A fitted model's guesses for real and hypothetical materials (not calculations).

[ML-DFT-r2SCAN] cubic Sr2MgWO6, (111)-oriented surface, from the bulk band edges: IP = 4.26 eV
[ML-DFT-r2SCAN] SrNb2O6 (C2221), (110)-oriented surface, from the bulk band edges: IP = 6.87 eV
[ML-DFT-HSE06] Ni3CaNb2O9 (P-3m1), (0001) surface, from the bulk band edges: IP = 5.69 eV
[ML-DFT-HSE06] BTe (P63/mmc), (10-10) surface, from the bulk band edges: IP = 4.78 eV
[ML-DFT-HSE06] YAl3Te6 (P63/mcm), (10-10) surface, from the bulk band edges: IP = 5.72 eV
[ML-DFT-r2SCAN] CuTaF6 (I4/m), (110)-oriented surface, from the bulk band edges: IP = 5.53 eV
[ML-DFT-HSE06] CrNbF6 (Fm-3m), (110)-oriented surface, from the bulk band edges: IP = 5.54 eV
[ML-DFT-HSE06] Sr15HgSn8O32 (Pm), (12-1)-oriented surface, from the bulk band edges: IP = 5.79 eV
[ML-DFT-HSE06] Nb2S9 (P-1), (1-10) surface, from the bulk band edges: IP = 5.47 eV
[ML-r2SCAN+U] CaWO4 (P2/c), (110)-oriented surface, from the bulk band edges: IP = 7.81 eV
[ML-r2SCAN+U] MoTeO6 (P2/c), (010) surface, from the bulk band edges: IP = 9.41 eV
[ML-DFT-r2SCAN] Gd3Al5O12 (Ia-3d), (110) surface, from the bulk band edges: IP = 7.04 eV